Surrogate-model predictions for possibly hypothetical materials:

We ran ML-r2SCAN+rVV10 on C₁₅H₁₆N₂O₄S (space group P1̄, no. 2) and found that its hydrostatic bulk modulus is 12 GPa.

We ran ML-r2SCAN+rVV10 on Bi₉O (space group R3m, no. 160) and found that its cohesive energy is 2.66 eV/atom.

We ran ML-DFT-r2SCAN on Na5Co2Se4Br (space group P63/mmc) (at 300 K) and found that its lattice thermal conductivity (c) is 0.95 W/(m K).

We ran ML-r2SCAN shifted to the HSE06 gap on TlEuPS₄ (space group Ama2, no. 40) and found that its onset of direct absorption at 10 per μm is 2.95 eV.

We ran ML-r2SCAN+U on CrTaO₄ (space group P2/c, no. 13) and found that its electron density of states mass is 2.61 m_e.

We ran ML-DFT-r2SCAN on BaTbMn₂O₆ (space group P2₁/c, no. 14) (remark: 4f moments left out) and found that its magnon bandwidth is 117 meV.

When Zn2PtON2 (space group Cmc21) is calculated with ML-DFT-HSE06, the volume is 12.2 Å³ per atom.

We ran ML-DFT-r2SCAN on ScAl₃V₇Cr₅Pd (space group Cm, no. 8) and found that its spin polarisation of current is -3 %.

When HfTaAlC (space group P63mc) is calculated with ML-DFT-r2SCAN, the lowest plasma frequency is 3.62 eV.

When Mg₄V₂O₉ (space group P2₁, no. 4) is calculated with ML-DFT-r2SCAN, the distance to the next conduction band is 0.01 eV.

When SiAs₅RhSe₁₁ (space group Cmc2₁, no. 36) is calculated with ML-r2SCAN+rVV10, the vibrational free energy (298 K) is -34 meV/atom.

When Cu₂ZnGeTe₃Se (space group Cm, no. 8) is calculated with ML-DFT-r2SCAN, the cohesive energy with spin-orbit coupling is 2.98 eV/atom.

When C₇H₁₃NO₂Fe₂ (space group P2₁, no. 4) is calculated with ML-DFT-r2SCAN, the r2SCAN gap without the coupling is 2.49 eV.

We ran ML-DFT-r2SCAN on TiMnRuAl (space group F4̄3m, no. 216) and found that its interband ε2 (1.5 eV) is 23.5.

We ran ML-DFT-r2SCAN on NiB₂C₂ (space group I4/mcm, no. 140) and found that its vibrational free energy (200 K) is 112.0 meV/atom.

When HoNi₅Pt₃ (space group Pnma, no. 62) is calculated with ML-DFT-r2SCAN, the resistivity times mean free path along best axis is 12.2 ×10⁻¹⁶ Ω m².